Neural-network predictions:

With ML-RPBE, we obtain for the (110) surface of YNiGe3 (space group Cmmm) a CH₃ adsorption energy using the revised PBE functional of Hammer, Hansen and Nørskov of 0.73 eV.

With ML-r2SCAN meta-GGA, we obtain for a (110)-oriented CaLa₂Cu₂ZnSb₄ surface (space group I-42d) a r²SCAN adsorption energy of S of -1.71 eV.

With an ML model of the study of adsorption in HSE06 (starting from r2SCAN's structures), we obtain for a (20-21) slab of lanthanum oxide (La₂O₃) (space group P-3m1) a ΔE_ads(OH) at the HSE06 level of 1.11 eV.

Calculations on the (10-11) surface of Zr2Ta3Ir (space group P63/mmc) with ML-RPBE yield an energy of oxygen adsorption with the revised Perdew–Burke–Ernzerhof (RPBE) functional of -3.01 eV.

Calculations on a (201)-oriented Mg₂Pt₅Sn surface (space group Pbam) with an ML model of the study of adsorption in HSE06 (starting from r2SCAN's structures) yield a HSE06 adsorption energy of H of -0.86 eV.

Calculations on a (010)-oriented Li₄Be₄As₃P surface (space group Imm2) with ML-RPBE yield an energy of hydrogen adsorption with the revised Perdew–Burke–Ernzerhof (RPBE) functional of 0.83 eV.

Calculations on the (131) surface of Sc6CN5 (space group C2/m) with an ML model of the study of adsorption in HSE06+D4 (starting from r2SCAN's structures) yield a HSE06-D4 E_ad of O of -0.70 eV.

With ML-RPBE, we obtain for the (010) surface of MoAs2 (space group C2/m) an energy of chlorine adsorption with the revised Perdew–Burke–Ernzerhof (RPBE) functional of -0.75 eV.

With ML-r2SCAN meta-GGA, we obtain for a (111)-oriented VMnAl surface (space group P4/nmm) a r²SCAN adsorption energy of F of -1.86 eV.

Calculations on the (100) surface of LiSrNpO5 (space group C2/c) with an ML model of the study of adsorption in HSE06+D4 (starting from r2SCAN's structures) yield an E_ads of CO (HSE06+D4) of -0.47 eV.

Calculations on a (010)-oriented RhPtIr₂ surface (space group Pmn2₁) with an ML model of the study of adsorption in HSE06 (starting from r2SCAN's structures) yield a ΔE_ads(CO) at the HSE06 level of -1.99 eV.

Calculations on the (001) surface of TiZr2Te4 (space group P2/m) with an ML model of the study of adsorption in HSE06 (starting from r2SCAN's structures) yield a HSE06 adsorption energy of H of -0.03 eV.

Calculations on the (100) surface of BaCsO3 (space group Pm-3m) with ML-r2SCAN meta-GGA yield a r²SCAN adsorption energy of F of -0.13 eV.

With ML-r2SCAN meta-GGA, we obtain for a (111)-oriented Ho₁₀GaCu₃Rh₆ surface (space group Pm-3m) a r²SCAN adsorption energy of F of -2.87 eV.

With ML-RPBE, we obtain for a (101)-oriented Pd₅Te₃ surface (space group C222₁) an energy of oxygen adsorption with the revised Perdew–Burke–Ernzerhof (RPBE) functional of 2.03 eV.

With ML-RPBE, we obtain for a (111) slab of magnesium (Mg) (space group Fm-3m) an energy of hydrogen adsorption with the revised Perdew–Burke–Ernzerhof (RPBE) functional of -0.03 eV.